{"formula": "WVC", "sg": "P3m1", "case": "neutral missing carbon atom (Va_C), carbon-rich environment", "xc": "ML-r²SCAN", "formation energy [eV]": 1.51}
{"formula": "Zr3Pb/a-Al2O3 gate stack", "xc": "ML-r²SCAN", "remark": "a learned potential made the glass", "work of separation W_sep without relaxation [J m-2]": 1.55}
{"formula": "a-SiO2/(La,Tb)Ox/a-HfO2 (La:Tb = 75:25 in the interlayer)", "xc": "ML-r²SCAN", "remark": "a learned potential made the glass; this method failed a lab check; the HfO2 is largely crystalline", "change in threshold voltage [V]": -0.594}
{"formula": "MgCu2TeO6", "sg": "C2/c", "xc": "ML-r²SCAN", "average electron effective mass [m0]": 9.0}